Approximate values from a learned model for real and hypothetical materials (not simulated directly).

At the ML-r²SCAN level, MgZr2Cu2 in P4/mbm shows a plasma frequency of 2.71 eV.
At the ML-r²SCAN level, CaLaCu in P1 shows a plasma frequency of 1.93 eV.
According to ML-r2SCAN+rVV10, CaAgBi₂ in P4/mmm has a plasma frequency of 6.22 eV.
At the ML-r²SCAN level, Ba₂MgZn₃In₄ in Cm shows a plasma frequency of 4.35 eV.
According to ML-r2SCAN, from the Fermi surface, TiNi₇ in Fm-3m has a mean plasma frequency of 3.58 eV.
At the ML-r²SCAN level, Y₃Zn₂Ag₂ in C2/m shows a plasma frequency of 3.26 eV.
According to an ML model of the bands' velocities (r2SCAN, with PBEsol's spin-orbit correction), Mg₁₅Sn₉Te₄Pt₅ in P6₃mc has a plasma energy in r2SCAN of 2.21 eV.
According to ML-r²SCAN, Sc₃Al₂In₄Ag₃Au in P-42m has a plasma frequency of 3.97 eV.
According to ML-r²SCAN, Ca₂RuInN in I4₁/amd has a plasma frequency of 4.36 eV.
According to ML-r²SCAN, MnAlTiSe₄ in Cm has a plasma frequency of 0.80 eV.
At the ML-r²SCAN level, Ce₄PdS₇ in C2/m shows a plasma frequency of 0.78 eV.
According to ML-r²SCAN, KBaCa₂Ni₂ in Immm has a plasma frequency of 2.43 eV.
According to ML-r²SCAN, Ca₂PtNi₃ in P6₃/mmc has a plasma frequency of 3.08 eV.
At the ML-r²SCAN level, Na₃Eu₃Zr₃P₄ in Immm shows a plasma frequency of 1.57 eV.
At the ML-r²SCAN level, La4Zr4U8Zn2Rh3 in P21/m shows a plasma frequency of 1.58 eV.
According to ML-r²SCAN, BaSrLa₃Al₁₁Au₂ in I4₁22 has a plasma frequency of 2.60 eV.
According to ML-r²SCAN, ThPtAl in Cm has a plasma frequency of 2.54 eV.
According to ML-r²SCAN, Sc₃Fe₃AlSi₂ in P-62m has a plasma frequency of 1.92 eV.
At the ML-r²SCAN level, Ta4Si5Al in Pmmm shows a plasma frequency of 4.43 eV.
According to ML-r²SCAN, Hf4AlAsV2 in P-6m2 has a plasma frequency of 2.04 eV.
According to ML-r²SCAN, La₄PdSi₂ in I-42d has a plasma frequency of 1.28 eV.
At the ML-r²SCAN level, Ga5Fe3 in P4/mmm shows a plasma frequency of 3.54 eV.
According to ML-r²SCAN, Hf₂FeCoRu₂N₂ in Fm-3m has a plasma frequency of 2.67 eV.
According to ML-r²SCAN, MnFe3Pt12 in P4/mmm has a plasma frequency of 4.65 eV.